Estimates for ideal, clean interfaces

CuPd(110)/ZrC(001) by ML-estimated r²SCAN+rVV10 (remark: this method has passed no lab check, and failed one on pairs that react) => interfacial work of separation 2.81 J/m²
hexagonal AuSn(0001)/trigonal CaCd₂P₂(0001) interface by ML-estimated r²SCAN+rVV10 (remark: this method failed a lab check: work of separation) => interfacial work of separation 1.82 J/m²
Pm-3m Pd3Sn(111) on I4/mcm Zr2Si(001) by ML-estimated r²SCAN+rVV10 => interfacial work of separation 3.63 J/m²
fcc Pd(111)/monoclinic Y₂S₃(101̄) interface by ML-estimated r²SCAN+rVV10 (remark: this method failed a lab check: work of separation) => interfacial work of separation 1.27 J/m²
hexagonal Ti(0001)/zinc-blende ZnTe(111)B interface by ML-estimated r²SCAN+rVV10 (remark: this method failed a lab check: work of separation) => interfacial work of separation 2.21 J/m²
Ba(110) on GaN(10−10) (wurtzite structure) by ML-estimated r²SCAN+rVV10 (remark: this method failed its lab check) => interfacial work of separation 1.7 J/m²
cubic Co₂MnGa(110)/tetragonal NbPd₃(001) interface by ML-estimated r²SCAN+rVV10 => interfacial work of separation 4.6 J/m²
cubic CdS(100)/tetragonal ZrO₂(001) interface by ML-estimated r²SCAN+rVV10 => interfacial work of separation 0.55 J/m²
Re(0001)/NbSi₂(112̄1) by ML-estimated r²SCAN+rVV10 (remark: this method has passed no lab check, and failed one on pairs that react) => interfacial work of separation 4.77 J/m²
orthorhombic BaB₂Se₆(001)/cubic Rb₃AuO(110) interface by ML-estimated r²SCAN+rVV10 => interfacial work of separation 0.32 J/m²
hexagonal WC(112̄0)/cubic SrPd₂(100) interface by ML-estimated r²SCAN+rVV10 => interfacial work of separation 2.86 J/m²
bcc Nb(110)/cubic BaSnO₃(110) interface by ML-estimated r²SCAN+rVV10 (remark: this method failed a lab check: work of separation) => interfacial work of separation 3.35 J/m²
orthorhombic Ca₂SnO₄(010)/trigonal CaCd₂Sb₂(101̄1) interface by ML-estimated r²SCAN+rVV10 => interfacial work of separation 0.94 J/m²
hexagonal MnAs(101̄0)/α-SnWO₄(010) interface by ML-estimated r²SCAN+rVV10 (remark: this method failed a lab check: work of separation) => interfacial work of separation 0.46 J/m²
Be(0001) on N-ended MoN(11−20) (δ-MoN structure) by ML-estimated r²SCAN+rVV10 (remark: this method has passed no lab check, and failed one on pairs that react) => interfacial work of separation 2.45 J/m²
cubic TiCoSb(110)/tetragonal CdGeAs₂(101) interface by ML-estimated r²SCAN+rVV10 => interfacial work of separation 1.63 J/m²